Estimated by a model fitted to DFT

formula	symmetry	case	method	result
zinc-blende ZnSe	-	Ga_int in charge state +1	estimated r2SCAN	hopping barrier for long-range diffusion 0.94 eV
Cu2O	Pn-3m	vanadium migration by the interstitial mechanism, cuprite, charge 0	ML-DFT-r2SCAN	migration barrier 0.65 eV